Estimates for ideal, clean interfaces

According to estimated r²SCAN+rVV10, Fm-3m Rh2P(110) grown on Pnma GeSe(100) (remark: this method failed a lab check: work of separation) has a separation work of 1.22 J m-2. At the estimated r²SCAN+rVV10 level, P6/mmm TaB2(0001) grown on Pm-3m PdCu3(111) shows a separation work of 4.44 J m-2. At the estimated r²SCAN+rVV10 level, P4/mmm TiAl(101) grown on I-42d CuGaS2(103) (remark: this method failed a lab check: work of separation) shows a separation work of 2.34 J m-2. At the estimated r²SCAN+rVV10 level, Fm-3m TiC(100) grown on Fd-3m LaRh2(110) shows a separation work of 2.7 J m-2. At the estimated r²SCAN+rVV10 level, P63/mmc Nb2GaC(0001) grown on R-3m RbNdS2(10-14) (remark: this method failed a lab check: work of separation) shows a separation work of 1.39 J m-2. At the estimated r²SCAN+rVV10 level, N-terminated Ta2N(11−21) covered by Li(110) (remark: this method has passed no lab check, and failed one on pairs that react) shows an ideal work of separation (W_sep) of 2.07 J m-2. According to estimated r²SCAN+rVV10, P21/c LaTaO4(100) on Fd-3m MgAl2O4(110) has a separation work of 1.58 J m-2. According to estimated r²SCAN+rVV10, BeAl2O4(100) covered by CuPd(110) (remark: this method failed a lab check: a work of adhesion's change between two substrates) has an ideal work of separation (W_sep) of 1.56 J m-2.